Estimated by a model fitted to DFT

I4/mmm La2BiO2(101) on Fm-3m PbS(111)
functional: ML-r²SCAN+rVV10
remark: this method failed a lab check: work of separation
interface separation energy: 0.9 J/m²